# Estimates from a network trained on simulations for possibly hypothetical materials (not calculations)

ML-HSE06 hybrid DFT gives the (001) surface of Ga4SnSb2Se (I-42m) (from the bulk band edges) an ionization potential (IP) of 4.7 eV.

ML-r2SCAN meta-GGA predicts that the (010) surface of Li3Pr2(BO3)3 (P21/c) (from the bulk band edges) (remark: 4f levels left out) has an ionization potential (IP) of 6.1 eV.

ML-HSE06 hybrid DFT predicts that the (2-1-13) surface of NiSnF6 (R-3) (from the bulk band edges) has an ionization potential (IP) of 10.8 eV.

ML-HSE06 hybrid DFT predicts that the (202̄3) Sn₆ZrO₈ surface (No. 186) (from the bulk band edges) has an ionization potential (IP) of 5.5 eV.

ML-r2SCAN meta-GGA gives the (110) Si₃P₄ surface (No. 215) (from the bulk band edges) an ionization potential (IP) of 5.5 eV.

ML-HSE06 hybrid DFT gives the (202̄1) CsSc₃O₅ surface (No. 187) (from the bulk band edges) an ionization potential (IP) of 5.3 eV.

ML-HSE06 hybrid DFT predicts that the (001) CsNd₂CuS₄ surface (No. 63) (from the bulk band edges) (remark: 4f levels left out) has an ionization potential (IP) of 5.0 eV.

ML-r2SCAN meta-GGA predicts that the (101̄) Sr₂GaN₂I surface (No. 11) (from the bulk band edges) has an ionization potential (IP) of 3.8 eV.

ML-r2SCAN meta-GGA predicts that the (311̄) Ca₂Ti₃O₈ surface (No. 12) (from the bulk band edges) has an ionization potential (IP) of 6.8 eV.

ML-r2SCAN meta-GGA predicts that the (001) surface of YOBr (Pbca) (from the bulk band edges) has an ionization potential (IP) of 7.5 eV.

ML-r²SCAN+rVV10 gives the (101) surface of BaP4S2 (Pnma) (from the bulk band edges) an ionization potential (IP) of 5.1 eV.

ML-r2SCAN meta-GGA gives the (001) BaGe(AsO₄)₂ surface (No. 12) (from the bulk band edges) an ionization potential (IP) of 4.6 eV.